Surrogate-model predictions

Formula, Symmetry, Case, Theory, Remark, Result
3C-SiC, F-43m, O on C's site next to interstitial K, estimated HSE06, -, "E_b (Fermi level at the conduction band minimum, > 0 is attractive) -0.02 eV"
monoclinic hafnium oxide, -, defect pair of a beryllium substitutional on hafnium and a bromine substitutional on oxygen, surrogate HSE06, -, "E_b (neutral defects, > 0 is attractive) 6.26 eV"
2H-MoS2, P63/mmc, C on Mo's site next to interstitial N, estimated HSE06, -, "E_b (neutral defects, > 0 is attractive) 2.17 eV"
alpha-quartz silica, P3221, defect pair of a zinc substitutional on silicon and a zirconium substitutional on silicon, estimated HSE06, shallow levels aren't counted, (2-/1-) defect level above the top of the valence band 3.1 eV